# Surrogate-model predictions for real and hypothetical materials (not calculations)

With ML-r²SCAN+rVV10, we obtain for Pd3PtRh2Se12 (#166) a bare plasma frequency ω_pl of 2.62 eV.
Calculations on the TaNi2Ga/AlGaAs2(001) contact with ML-r2SCAN yield a γ_int of 1.00 J/m².
With ML-r²SCAN+rVV10 with HSE06 band edges, we obtain for the MgTi2O5(001) (Cmcm)/Se(10-10) (P3_121) interface a valence band offset ΔE_v (positive if lower in Se) of -1.53 eV.
Calculations on the (11-26) facet of Al2Co9Ho (#166) with ML-r2SCAN yield a work function Φ of 4.13 eV.
Calculations on C30H35N3O4 (#1) with ML-HSE06 yield an estimated electronic band gap of 4.00 eV.
Calculations on N on O's site in CsSm(CO3)2 (C2/c) with ML-HSE06 (remark: further charges may be stable; 4f levels left out) yield a (1+/0) donor level above the valence band of 0.50 eV.
Calculations on YbBr2 (P42/mnm) with ML-HSE06 yield a formation enthalpy of -2.15 eV atom⁻¹.
With ML-r²SCAN+rVV10 with HSE06 band edges, we obtain for 1L-arsenene supported on Cu(110) (remark: this method failed a lab check) an n-type Schottky barrier of 0.64 eV.
Calculations on glassy TaGaCaOx (Ta:Ga:Ca = 62:28:10) with ML-r2SCAN (remark: a learned potential made the glass) yield a total dielectric constant (electronic + ionic) of 15.0.
Calculations on BaTc/a-HfO2 with ML-r2SCAN (remark: a learned potential made the glass) yield an ideal work of separation with unrelaxed surfaces of 2.26 J/m².
With ML-r2SCAN, we obtain for a-SiO2/a-HfO2 (oxide layer: 50% B + 50% Ca) (remark: a learned potential made the glass; this method failed a lab check; the HfO2 is largely crystalline) a gate threshold voltage shift of -0.605 V.
With ML-HSE06, we obtain for the Mg_Cu defect in CuErS2 (#62) (remark: further charges may be stable; 4f levels left out) a (1+/0) donor level above the valence band of 2.64 eV.
With ML-r²SCAN+rVV10, we obtain for the (0001) surface of YHSe (P63/mmc) (from the bulk band edges) an ionization energy of 6.37 eV.
Calculations on TaReB4 (P-6m2) with ML-r2SCAN yield a bare plasma frequency ω_pl of 4.82 eV.
With ML-r²SCAN+rVV10 with HSE06 band edges, we obtain for the La2SiO5(100) (P2_1/c)/AlInP2(112) (P-4m2) [zincblende (110)] interface a valence band offset ΔE_v (positive if lower in AlInP2) of -2.48 eV.
Calculations on KF(100) (Fm-3m)/HfSiS(001) (P4/nmm) with ML-r²SCAN+rVV10 (remark: this method failed a lab check) yield a W_sep of 0.24 J/m².
With ML-HSE06, we obtain for glassy MgSrSiOx (Mg:Sr:Si = 52:40:8) (remark: a learned potential made the glass) an estimated E_g including tail states of 4.34 eV.
Calculations on CrFe10GaNi6Pt6 (#99) with ML-r2SCAN yield a shear modulus of elasticity of 81 GPa.
With ML-HSE06, we obtain for NaSrHfSbO6 (P42/mmc) a static dielectric constant ε_0 of 23.9.
With ML-r²SCAN with HSE06 band edges, we obtain for B on Ga's site in InGa7N8 (Cm) (remark: further charges may be stable) a (1+/0) donor level above the valence band of 0.08 eV.
Calculations on CaInGaGeSe6 (P1) with ML-r²SCAN+rVV10 yield a m_e* of 0.71 m_0.
With ML-r2SCAN, we obtain for Ge23MoN32 (#166) a valence-band hole effective mass of 3.7 m_0.
With ML-r2SCAN, we obtain for Ca3V2P4H12O24 (P-1) a m_e* of 28 m_0.
With ML-r2SCAN, we obtain for Ga3MgNi2 (#63) a shear modulus of elasticity of 55 GPa.
Calculations on GaK2Se4U (#10) with ML-r²SCAN+rVV10 yield a valence-band hole effective mass of 1.43 m_0.
With ML-r²SCAN+rVV10, we obtain for the (001) facet of CGe2Mn2NV4 (#2) a work function Φ of 4.24 eV.
With ML-r²SCAN+rVV10, we obtain for Fm-3m La(111) on Pnma GdScO3(110) (remark: this method failed a lab check) a W_sep of 1.75 J/m².
With ML-r²SCAN+rVV10 with HSE06 band edges, we obtain for N on Br's site in K2SeBr6 (P4/mnc) (remark: further charges may be stable) a (0/1-) acceptor level above the valence band of 1.34 eV.
With ML-r2SCAN, we obtain for Al3AuHf2 (#166) an estimated electronic band gap of 0.00 eV.
With ML-r2SCAN, we obtain for SiNb(AsO4)3 (P1) an incompressibility of 66 GPa.
With ML-r²SCAN with HSE06 band edges, we obtain for the GdSi2/O-terminated diamond(001) contact (remark: this method failed a lab check; 4f levels left out) an n-type Schottky barrier of 3.08 eV.
With ML-r2SCAN, we obtain for the YNi/CdTe(110) contact a γ_int of -0.73 J/m².